Neural-network predictions for possibly hypothetical materials (not simulated directly)

VTaSr₂O₆ (No. 122)
functional: ML-r2SCAN+U and HSE06
static ε_r: 28.9

La2TeS2 (P-3m1)
functional: ML-r2SCAN and r2SCAN+rVV10
static ε_r: 15.5

Zn₃CaC₄N₈ (No. 14)
functional: ML-r2SCAN+U and HSE06
static ε_r: 8.0

V₆RuGaCu₅O₂₃ (No. 74)
functional: ML-r2SCAN+U and HSE06
static ε_r: 14.3

TiBa₄O₆ (No. 167)
functional: ML-DFT (r2SCAN)
static ε_r: 32.9

MoHfCa₂O₆ (No. 14)
functional: ML-r2SCAN+U and HSE06
static ε_r: 23.4

ordered ZnGe₀.₅Si₀.₅P₂ (No. 82)
functional: ML-DFT (r2SCAN)
static ε_r: 11.7

Ru₃Ti₂HfO₁₂ (No. 9)
functional: ML-r2SCAN+U and HSE06
static ε_r: 36.7

Ba13Zr6W4N4O31 (Cm)
functional: ML-DFT (r2SCAN)
static ε_r: 42.7

ZnCaO₂ (No. 115)
functional: ML-DFT (r2SCAN)
static ε_r: 8.9

KP₂ (No. 12)
functional: ML-r2SCAN and r2SCAN+rVV10
static ε_r: 8.4

ScLa₃O₆ (No. 206)
functional: ML-DFT (r2SCAN)
static ε_r: 20.0

Cu₅GdBa₂S₆ (No. 12)
functional: ML-DFT (r2SCAN)
static ε_r: 15.1

Cd₂Be₆MgS₆O₃ (No. 1)
functional: ML-r2SCANh
static ε_r: 8.3

CrAlScF₆ (No. 5)
functional: ML-r2SCAN+U and HSE06
static ε_r: 6.7

Bi₂Ge₂O₇ (No. 227)
functional: ML-r2SCAN+U and HSE06
static ε_r: 48.3

GaAl3P4 (P-43m)
functional: ML-DFT (r2SCAN)
static ε_r: 10.1

NiY₆Si₂S₁₄ (No. 4)
functional: ML-r2SCAN and HSE06
static ε_r: 15.2

tetragonal spinel V₂MnO₄ (No. 141)
functional: ML-DFT (r2SCAN)
static ε_r: 13.7

Bi₂S₃ (No. 62)
functional: ML-HSE06+D3
static ε_r: 69

AgTmP₂Se₆ (No. 14)
functional: ML-r2SCAN and r2SCAN+rVV10
static ε_r: 11.8

Al2CoTe2S2 (Cm)
functional: ML-r2SCAN+rVV10 and PBEsol+U
static ε_r: 10.1

RaSeO₃ (No. 11)
functional: ML-r2SCANh
static ε_r: 10.2

In₂Mg₅Li₂Se₉ (No. 5)
functional: ML-r2SCAN and r2SCAN+rVV10
static ε_r: 7.4

PtMn₂O₆ (No. 162)
functional: ML-r2SCAN+U and HSE06
static ε_r: 14.5

Tl₃NaSe₄ (No. 50)
functional: ML-DFT (r2SCAN)
static ε_r: 25.6

HfBa₂Se₂S₂ (No. 139)
functional: ML-r2SCAN and r2SCAN+rVV10
static ε_r: 25.3

RuP₂O₇ (No. 2)
functional: ML-r2SCAN and HSE06
static ε_r: 6.9

Cr₄Fe₂O₉ (No. 165)
functional: ML-r2SCAN+U and HSE06
static ε_r: 14.0

AlZnRhTi (No. 216)
functional: ML-DFT (r2SCAN)
static ε_r: 51.1

PuSc₂FeO₈ (No. 148)
functional: ML-r2SCAN+U and PBEsol+U
static ε_r: 31.0

Co₄Rb₃CsSe₉O₃ (No. 164)
functional: ML-r2SCAN and r2SCAN+rVV10
static ε_r: 7.7